Surrogate-model predictions

When ZnTe (110) (F-43m) with a LaCd (110) (Pm-3m) overlayer is calculated with estimated r²SCAN+rVV10 (remark: this method failed a lab check: work of separation), the work of separation is 1.2 J/m².

When Pbcn W2C(010) on P63mc MgTe(10-10) is calculated with estimated r²SCAN+rVV10 (remark: this method failed a lab check: work of separation), the work of separation is 1.8 J/m².

When I41/amd Mo2N(100) on P63/mmc SrAgP(10-10) is calculated with estimated r²SCAN+rVV10 (remark: this method failed a lab check: work of separation), the work of separation is 1.5 J/m².

We ran estimated r²SCAN+rVV10 on Ni2B (101) (I4/mcm) with a NbN (10-11) (P-6m2) overlayer and found that its work of separation is 4.1 J/m².

When In (101) (I4/mmm) with a ScSi (010) (Cmcm) overlayer is calculated with estimated r²SCAN+rVV10, the work of separation is 1.5 J/m².

We ran estimated r²SCAN+rVV10 on BaTiO3 (100) (Amm2) with a TiPtGe (110) (F-43m) overlayer and found that its work of separation is 2 J/m².

When Pm-3n V3Si(110) on P41212 Ti5Si4(101) is calculated with estimated r²SCAN+rVV10, the work of separation is 4.7 J/m².

When SrZrO3 (100) (Pm-3m) with a BaHBr (001) (P4/nmm) overlayer is calculated with estimated r²SCAN+rVV10, the work of separation is 0.5 J/m².